At the ML-DFT (r2SCAN) level, Nb$_{2}$Mn$_{4}$C$_{5}$ (space group C2/m) shows a least unscreened plasma energy over polarisations of 2.03 eV.
At the ML-DFT (r2SCAN) level, PdRh$_{5}$Zr$_{4}$ (space group C2/m) shows a rms Fermi velocity of 3.93 ×10⁵ m/s.
According to ML-DFT (r2SCAN), Y$_{2}$PdZr (space group I4/mmm) has an interband ε2 (3 eV) of 9.2.
At the ML-DFT (r2SCAN) level, Bi$_{3}$Hf$_{6}$La$_{2}$BO$_{21}$ (space group Cc) shows a Young's modulus of 171 GPa.